silver chromium oxide Ag3Cr3O in Fd-3m by ML-r2SCAN -> site magnetic moment (max.) 3.31 μB
HfZn3Ga3 intermetallic in P4/mmm by ML-r2SCAN -> ε″ (interband, 3 eV) 22.9